Surrogate-model predictions

Q: What does ML-HSE06 hybrid DFT give for a F–Cu defect pair (F_{i}–Cu_{C}) in 3C-silicon carbide [F-43m, cubic] (remark: shallow levels aren't counted)?
A: The (0/-1) charge transition level above the VBM is 1.19 eV.

Q: What does estimated HSE06 hybrid DFT give for a W–C defect pair (W_{Hf}–C_{O}) in monoclinic hafnia?
A: The association energy for C_{O}⁻² + W_{Hf}⁰ → (C_{O}-W_{Hf})⁻² (> 0 is attractive) is 0.7 eV.

Task: estimate the estimated r2SCAN meta-GGA result for C migration by the vacancy mechanism in Ni [Fm-3m] (fcc, on Ni's site, paired with a vacancy of Ni).
Answer: migration barrier 1.24 eV

Q: What does ML-predicted HSE06 hybrid DFT give for a F–Co defect pair (F_{i}–Co_{i}) in m-zirconium dioxide?
A: The association energy for Co_{i}⁺² + F_{i}⁰ → (Co_{i}-F_{i})⁺² (> 0 is attractive) is 0.75 eV.

Task: estimate the estimated HSE06 hybrid DFT result for a Cu–Cl defect pair (Cu_{Al}–Cl_{O}) in sapphire (aluminum oxide) (remark: shallow levels aren't counted).
Answer: (0/-1) charge transition level above the VBM 3.48 eV

Task: estimate the ML-r2SCAN meta-GGA result for interstitial Co diffusion in ordered zinc-blende Si0.5Ge0.5 (+2 charge state).
Answer: migration barrier 0.61 eV

Q: What does surrogate HSE06 hybrid DFT give for Se on O's site next to interstitial Li in rutile SnO2 [P42/mnm]?
A: The association energy for Fermi energy at the conduction band edge (> 0 is attractive) is 0.17 eV.

Q: What does ML-estimated HSE06 hybrid DFT give for a Zr–Cd defect pair (Zr_{In}–Cd_{In}) in InP (indium(III) phosphide)?
A: The association energy for Cd_{In}⁻¹ + Zr_{In}⁺¹ → (Cd_{In}-Zr_{In})⁰ (> 0 is attractive) is 0.32 eV.